Estimates from a network trained on simulations for possibly hypothetical materials (not calculations).

Task: estimate the ML-HSE06 result for Li2CaZrO4 (I-42m).
Answer: static εr 15.2

Q: What does ML-r²SCAN give for RbTi3O(PO4)(P2O7)2 (Cm, No. 8)?
A: The static εr is 11.6.

Q: What does ML-r²SCAN give for Ga3Ag2Sn3F27 (P21212)?
A: The static εr is 6.6.

Task: estimate the ML-r²SCAN result for Li2(SH)I (Pnma).
Answer: static εr 5.17

Task: estimate the ML-r²SCAN+rVV10 result for RbSiHSe3 (P-1, No. 2).
Answer: static εr 6.9

Task: estimate the ML-r²SCAN+U, with HSE06's ε∞ result for Sr2MgNi7GeMoO22 (I4/m).
Answer: static εr 13.7

Q: What does ML-HSE06 give for Zn4Ga3Al5Te16 (R32)?
A: The static εr is 10.0.

Task: estimate the ML-r²SCAN+U, with HSE06's ε∞ result for NiReF6 (R-3).
Answer: static εr 4.73

Q: What does ML-HSE06 give for Ba2SmZr7SbO20 (R-3, No. 148)?
A: The static εr is 20.6.

Task: estimate the ML-r²SCAN result for YTa3S6 (P6_3/mcm, No. 193).
Answer: static εr 13.7

Q: What does ML-r²SCAN and r²SCAN+rVV10 give for Rb2S2 (P6_3/mmc, No. 194)?
A: The static εr is 5.41.

Q: What does ML-r²SCAN+U and HSE06 give for K4CoMo3O12 (P-1, No. 2)?
A: The static εr is 6.9.

Task: estimate the ML-r²SCAN+U and HSE06 result for Mn4V2Cu3Cl15 (I-4m2, No. 119).
Answer: static εr 7.1

Q: What does ML-r²SCAN give for Zn(NH3)CO3 (Pna21)?
A: The static εr is 4.56.

Task: estimate the ML-r²SCAN result for Bi3TaO7 (P-1, No. 2).
Answer: static εr 72

Q: What does ML-r²SCAN+U and HSE06 give for GdTi2S5 (P1)?
A: The static εr is 20.1.